Machine-learning estimates, not calculations

baddeleyite-type HfO2, nearest-neighbor pair of a nitrogen atom at an interstitial site and substitutional boron on the hafnium sublattice / ML-predicted HSE06 (remark: shallow levels aren't counted) / thermodynamic charge transition level (+2/+1) from the valence band 1.67 eV
sapphire (Al2O3), single Ga atom replacing Al with an interstitial Na atom as its nearest neighbour / ML-predicted HSE06 (remark: shallow levels aren't counted) / transition level above valence band (+1/-1) 6.71 eV
monoclinic ZrO2, La at a Zr site beside Cu substituting for Zr / ML-estimated HSE06 (remark: shallow levels aren't counted) / thermodynamic -3/-4 level above the valence band 3.36 eV